Compound & Space group & System & Method & Remark & Result \\
\hline
Pb2Pr2O7 & Pban & neutral O vacancy, O-rich & ML-r2SCAN & - & E$_{f}$ 1.7 eV \\
FeRe on an amorphous HfO$_{2}$ substrate & - & - & ML-r2SCAN & a learned potential made the glass; this method failed a lab check & eWF 4.2 eV \\
Sr$_{3}$Mg$_{6}$GaAs$_{7}$ & Pnma, orthorhombic & - & ML-r2SCAN & without LO-TO splitting & highest optical phonon frequency at Γ 319 cm⁻¹ \\
KTa3O6(TeO3)2 & Pbcm & - & ML-r2SCAN & - & valence-band hole effective mass 5 m₀ \\
stack of two SnBr$_{2}$ monolayers & - & - & ML-r2SCAN+rVV10 & this method failed a lab check & W$_{sep}$ 0.21 J/m² \\
Ca$_{3}$HgO & Pm$\bar{3}$m, cubic & - & ML-r2SCAN+rVV10 & - & shear modulus of elasticity 33 GPa \\
K$_{5}$La$_{2}$Bi$_{7}$S$_{16}$ & I4$_{1}$, tetragonal & - & ML-r2SCAN+rVV10 & - & heat of formation -1.1 eV/atom \\
BaCdCl$_{4}$ & P4/nbm, tetragonal & - & ML-r2SCAN+rVV10 & - & heat of formation -2.2 eV/atom \\